Values estimated by a neural network for known or invented materials (not calculations).

orthorhombic Ga4RaBa2O9 (space group P21212, #18) / ML-DD-r2SCANH with spin-orbit coupling / excess of the least direct gap over the band gap by DD-r2SCANH: 0.007 eV
monoclinic SnCa4Se4Te (space group C2/m, #12) / ML-DD-r2SCANH with spin-orbit coupling / excess of the least direct gap over the band gap by DD-r2SCANH: 0.150 eV
orthorhombic MnK2Cl4 (space group Cmmm, #65) / ML-DD-r2SCANH with spin-orbit coupling / excess of the least direct gap over the band gap by DD-r2SCANH: 0.061 eV
trigonal KNaGa2O7B2 (space group P-31c, #163) / ML-DD-r2SCANH / excess of the least direct gap over the band gap by DD-r2SCANH: 0.020 eV
monoclinic VYO4 (space group C2, #5) / ML-DD-r2SCANH with spin-orbit coupling / excess of the least direct gap over the band gap by DD-r2SCANH: 0.058 eV
monoclinic TiSrRbPO6 (space group P2/c, #13) / ML-DD-r2SCANH with spin-orbit coupling / excess of the least direct gap over the band gap by DD-r2SCANH: 0.025 eV
CsRb5S3 (space group Pnma) / ML-DD-r2SCANH with spin-orbit coupling / excess of the least direct gap over the band gap by DD-r2SCANH: 0.007 eV
tetragonal CdPrSbO (space group P4/nmm, #129) / ML-DD-r2SCANH (remark: 4f levels left out) / excess of the least direct gap over the band gap by DD-r2SCANH: 0.051 eV